Q: What does ML-r²SCAN give for non-crystalline Y–Hf–La–O–N (17.8 at.% Y, 14 at.% Hf, 10.6 at.% La, 31.7 at.% O and 25.9 at.% N) (remark: a learned potential made the glass)?
A: The static dielectric constant is 22.9.

Task: estimate the ML-r²SCAN result for the (100) surface of Ho3Ru3Ge (Cmcm).
Answer: surface energy 1.57 J/m²

Q: What does ML-r²SCAN give for PuCu2ScO2S2 (P4mm, #99)?
A: The hole mass is 8.0 m_e.

Task: estimate the ML model of the study of adsorption in HSE06+D4 (starting from r2SCAN's structures) result for the Cu2YGe2 (112) surface (I4/mmm, #139).
Answer: adsorption energy of COOH by HSE06+D4 -1.40 eV

Task: estimate the ML-r²SCAN result for non-crystalline Zr13Al7Ta7Te6.3O66.7 (remark: a learned potential made the glass).
Answer: static dielectric constant 17.5

Task: estimate the ML-r²SCAN result for Mo3ZnO7 (R3, #146).
Answer: electronic permittivity by r2SCAN 7.29

Q: What does ML-r2SCAN+rVV10 give for Nb2AlC(0001) [P63/mmc] on top of silicon(111) [Fd-3m] (remark: this method failed a lab check)?
A: The work of separation is 4.03 J/m².

Task: estimate the ML-HSE result for Zn2AsN3 (Cmc21, #36) (remark: without LO-TO splitting).
Answer: highest zone-center phonon 840 cm⁻¹

Task: estimate the ML-r²SCAN result for Sn in Mo at 650 K.
Answer: free energy of segregation to grain boundaries -0.92 eV

Q: What does ML-r²SCAN give for Bi3Pd12Mn (Im-3m, #229)?
A: The predicted band gap is 0.00 eV.

Task: estimate the ML-r2SCAN with HSE06's shift result for non-crystalline Nb16Ta12.6O71.4 (remark: a learned potential made the glass; this method failed a lab check).
Answer: predicted Tauc gap 4.25 eV

Task: estimate the ML-r²SCAN result for Nb7B7Ir7C2 (Pnma) (remark: without LO-TO splitting).
Answer: highest zone-center phonon 822 cm⁻¹

Q: What does ML-r2SCANh give for LaV7O19 (P321) (remark: without LO-TO splitting)?
A: The highest zone-center phonon is 1083 cm⁻¹.

Q: What does ML-r²SCAN give for CoNb3 (Pm-3n, #223)?
A: The plasma frequency is 3.19 eV.

Task: estimate the ML-DD-RSH-CAM result for a tantalum self-interstitial (Ta_i) in TaCa2N3 (C2/c, #15) (remark: further charges may be stable).
Answer: transition level above valence band (+1/0) 2.55 eV

Q: What does ML-r²SCAN give for the (Mn_Al + Al_Mn) defect complex in Al5Mn3Sc2 (P4/nmm, #129) (charge: 0)?
A: The energy to exchange two nearby atoms is 0.49 eV.